Estimated by a model fitted to DFT

| formula | theory | remark | result |
|---|---|---|---|
| Pm-3m PbTiO3(110) on Fm-3m CdF2(110) | surrogate r2SCAN+rVV10 | - | work of separation per unit area 1.44 J m-2 |
| Ni (001)/Ti-terminated Ti₂GaC (0001) stack | surrogate r2SCAN+rVV10 | this method has passed no lab check, and failed one on pairs that react | interface separation energy 5.42 J m-2 |
| hexagonal Mg (0001) on cubic ZrRh₃ (100) | surrogate r2SCAN+rVV10 | - | work of separation per unit area 3.62 J m-2 |
| cubic Co₂MnSi (111) on hexagonal Zn (0001) | surrogate r2SCAN+rVV10 | - | work of separation per unit area 3.18 J m-2 |
| tetragonal TaNi₂ (001) on tetragonal AgInS₂ (101) | surrogate r2SCAN+rVV10 | this method failed a lab check: work of separation | work of separation per unit area 2.32 J m-2 |
| cubic AuZn (110) on cubic NaF (100) | surrogate r2SCAN+rVV10 | this method failed a lab check: work of separation | work of separation per unit area 0.43 J m-2 |
| Ag (001)/N-terminated Ta₂N (112̄1) stack | surrogate r2SCAN+rVV10 | this method has passed no lab check, and failed one on pairs that react | interface separation energy 1.5 J m-2 |
| tetragonal TiGa₃ (101) on monoclinic NbTe₂ (201̄) | surrogate r2SCAN+rVV10 | - | work of separation per unit area 1.14 J m-2 |
| tetragonal K₂PtCl₄ (001) on tetragonal Zr₃GeO₈ (001) | surrogate r2SCAN+rVV10 | - | work of separation per unit area 0.28 J m-2 |
| cubic Au (100) on cubic LiI (111) | surrogate r2SCAN+rVV10 | this method failed a lab check: work of separation | work of separation per unit area 0.59 J m-2 |
| Sn(100) on ScB2(10−11) (aluminium diboride structure) | surrogate r2SCAN+rVV10 | this method has passed no lab check, and failed one on pairs that react | interface separation energy 1.9 J m-2 |
| hexagonal Er (0001) on cubic LuIr₂ (111) | surrogate r2SCAN+rVV10 | - | work of separation per unit area 4.39 J m-2 |
| Pm-3m TiIr3(110) on Fddd BaAu2P4(001) | surrogate r2SCAN+rVV10 | this method failed a lab check: work of separation | work of separation per unit area 3.53 J m-2 |
| cubic CuBr (110) on tetragonal BaTe₂ (112) | surrogate r2SCAN+rVV10 | - | work of separation per unit area 0.58 J m-2 |
| cubic Ca (111) on hexagonal Mo₂GaC (0001) | surrogate r2SCAN+rVV10 | - | work of separation per unit area 2.48 J m-2 |
| orthorhombic Ta₃S₂ (010) on cubic HoHg (100) | surrogate r2SCAN+rVV10 | - | work of separation per unit area 2.18 J m-2 |
| cubic LaBi (100) on trigonal Ni₂In₃ (011̄1) | surrogate r2SCAN+rVV10 | - | work of separation per unit area 1.19 J m-2 |
| cubic Cu₁₅Si₄ (110) on cubic BAs (110) | surrogate r2SCAN+rVV10 | this method failed a lab check: work of separation | work of separation per unit area 2.06 J m-2 |
| monoclinic ZrMo₂O₈ (001) on cubic SrTiO₃ (100) | surrogate r2SCAN+rVV10 | - | work of separation per unit area 1.08 J m-2 |
| tetragonal Sr₂Nb₅O₉ (001) on cubic Ac (110) | surrogate r2SCAN+rVV10 | - | work of separation per unit area 2.08 J m-2 |
| tetragonal Mo₃B₂ (110) on orthorhombic RbO (011) | surrogate r2SCAN+rVV10 | this method failed a lab check: work of separation | work of separation per unit area 0.73 J m-2 |
| hexagonal AuSn (101̄1) on tetragonal V₃S (110) | surrogate r2SCAN+rVV10 | - | work of separation per unit area 2.26 J m-2 |
| tetragonal RuO₂ (110) on cubic BaS (100) | surrogate r2SCAN+rVV10 | this method failed a lab check: work of separation | work of separation per unit area 0.96 J m-2 |
| cubic ScS (100) on rhombohedral CdCl₂ (0001) | surrogate r2SCAN+rVV10 | this method failed a lab check: work of separation | work of separation per unit area 0.37 J m-2 |
| orthorhombic CrB (111) on hexagonal YCu₅ (101̄0) | surrogate r2SCAN+rVV10 | - | work of separation per unit area 3.53 J m-2 |
| orthorhombic NbB (001) on trigonal CaI₂ (0001) | surrogate r2SCAN+rVV10 | this method failed a lab check: work of separation | work of separation per unit area 0.33 J m-2 |
| cubic Ni (111) on cubic GaN (110) | surrogate r2SCAN+rVV10 | this method failed a lab check: work of separation | work of separation per unit area 2.25 J m-2 |
| P-3m1 Sc2C(01-11) on Cmce BaB2Se6(001) | surrogate r2SCAN+rVV10 | this method failed a lab check: work of separation | work of separation per unit area 2.19 J m-2 |
| tetragonal NbGa₃ (001) on cubic SrTiO₃ (100) | surrogate r2SCAN+rVV10 | this method failed a lab check: work of separation | work of separation per unit area 2.39 J m-2 |
| trigonal Ag₂F (101̄0) on trigonal Ge₃N₄ (101̄0) | surrogate r2SCAN+rVV10 | this method failed a lab check: work of separation | work of separation per unit area 1.83 J m-2 |
| P63/mmc Os(0001) on P-3m1 Mg3Sb2(0001) | surrogate r2SCAN+rVV10 | this method failed a lab check: work of separation | work of separation per unit area 1.8 J m-2 |
| Fm-3m HfB12(111) on P63/mmc Ti2GaN(0001) | surrogate r2SCAN+rVV10 | - | work of separation per unit area 8.55 J m-2 |